Estimates, from a fitted model

# ML-estimated high-frequency dielectric constant; ML-estimated band-gap energy [eV]; ML-estimated melting point [K]; ML-estimated θ_D [K]; ML-estimated bulk modulus K [GPa]
V₀.₂Rh₀.₈O₁.₀₁: 14.4 0.36 1600 405 230
SeF₆ (selenium hexafluoride): 1.92 6.77 150 152 6.9